Estimated by a model fitted to DFT

surrogate r2SCAN predicts that W on Al moving with a neighbouring V_Al in the -2 charge state in Al2O3 (corundum) has a migration barrier of 2.97 eV.
ML-HSE06 predicts that migration of interstitial Ti in HfO2 [P21/c] (monoclinic, charge +1) has a migration barrier of 2.8 eV.
ML-estimated r2SCAN gives the interstitial Ti atom in charge state 0 in SiC [F-43m] (3C) an activation energy for migration of 2.24 eV.
estimated HSE06 predicts that N-site Te with an adjacent N vacancy, q = +4 in wurtzite AlN has a hopping barrier for long-range diffusion of 3.54 eV.
ML-estimated HSE06 gives Mo(i) in charge state +3 in Sc2O3 (bixbyite) a hopping barrier for long-range diffusion of 2.37 eV.
ML-r2SCAN gives the +2 state of interstitially diffusing Be in GeO2 (rutile) a migration barrier of 0.63 eV.
ML-predicted r2SCAN gives vanadium migration by the interstitial mechanism in Ge [Fd-3m] (diamond-cubic, charge +3) a migration barrier of 0.94 eV.
ML-estimated HSE06 predicts that interstitial N, q = -1 in In2O3 (bixbyite) has an activation energy for migration of 1.99 eV.